Machine-learning estimates, not calculations

estimated HSE06 predicts that substitutional manganese on the hafnium sublattice paired with manganese in place of one hafnium atom in monoclinic HfO2 has a binding energy (positive if they attract) (Mn_Hf(-1) + Mn_Hf(-1) → Mn_Hf–Mn_Hf(-2)) of 0.27 eV.